Neural-network predictions.

## Si₃Te₂Pd₂₄S₄(11-20) in R3m, No. 160
ML-r²SCAN results
work function: 4.8 eV

## CuGe₂Te₃(001) in Immm, No. 71
ML-r2SCAN+rVV10 results
work function: 4.8 eV